Machine-learning estimates, not calculations

formula, method, remark, interfacial work of separation [J m⁻²]
Fm-3m TbAs(100) on C2/m Y2Si2O7(110), ML-estimated r2SCAN+rVV10, this method failed a lab check: work of separation, 0.9